{"compound": "Y2CdZn4Si3", "space_group": "P-4m2, no. 115", "method": "ML-r²SCAN", "hydrostatic bulk modulus [GPa]": 89}
{"compound": "AgHg", "space_group": "Pm-3m", "method": "ML-r²SCAN", "hydrostatic bulk modulus [GPa]": 83}
{"compound": "Y2Ag5AlB2", "space_group": "P4/mbm, no. 127", "method": "ML-r²SCAN", "hydrostatic bulk modulus [GPa]": 109}
{"compound": "BaRuTeO6", "space_group": "P312, no. 149", "method": "ML-r²SCAN", "hydrostatic bulk modulus [GPa]": 87}
{"compound": "HfBeGa2Bi2O9", "space_group": "P-1, no. 2", "method": "ML-r²SCAN", "hydrostatic bulk modulus [GPa]": 110}
{"compound": "AuTe2Se4", "space_group": "P-1", "method": "ML-r2SCAN+rVV10", "hydrostatic bulk modulus [GPa]": 31}
{"compound": "Ba4Ca5HfPN9", "space_group": "Cc, no. 9", "method": "ML-r²SCAN", "hydrostatic bulk modulus [GPa]": 67}
{"compound": "PtIn4", "space_group": "Ccce, no. 68", "method": "ML-r²SCAN", "hydrostatic bulk modulus [GPa]": 67}